1. Ni3NTe (Pm-3m, no. 221): ML-r²SCAN magnitude of the spin polarisation of the Fermi-level density of states 7 %
2. Bi16Ni7ZnO32 (Cm, no. 8): ML-r2SCAN+U density 8.6 g/cc
3. CuZrO3 (P21/m): ML-r²SCAN cell volume per atom 12 Å^3/atom
4. Pb7V3Mn7Y7Rb5O45 (P-1, no. 2), T/K = 300: ML-r2SCAN+U κph with boundary scattering for 100 nm grains 1.3 W m-1 K-1
5. CrLaBa2S5 (Cmc2_1, no. 36): ML-r2SCAN+rVV10 and r2SCAN abs(dh) 3.9 pC/N
6. Cu2MnMgSr (Imm2, no. 44): ML-r²SCAN absorption cross section per particle volume (C_abs/V) for a small sphere immersed in water, 700 to 1350 nm 4.7 μm²/μm³
7. non-crystalline molybdenum-yttrium-boron-nitrogen (52 at.% Mo, 5 at.% Y, 39 at.% B and 4 at.% N): ML-r²SCAN (remark: a learned potential made the glass) mean bond length ⟨d⟩ 2.59 angstrom
8. CsPO3NH3 (P6_3, no. 173), point defect N_i: ML-HSE (remark: further charges may be stable) (+1/0) thermodynamic transition level below the conduction band edge 4.6 eV
9. VFe5Te2Rh2Se8 (P4/mmm, no. 123): ML-r2SCAN+rVV10 magnitude of the spin polarisation of the Fermi-level density of states 1 %
10. Mo2SnF12 (P-1, no. 2): ML-r2SCAN+U+rVV10 shifted to the HSE06 gap long-wavelength index of refraction 1.7
11. Mg3Mn2Hf3 (P-62m, no. 189): ML-r²SCAN inverse volume compressibility 71 GPa
12. ZnRh3La3 (Pbcm, no. 57): ML-r²SCAN g(EF) 0.55 per eV per atom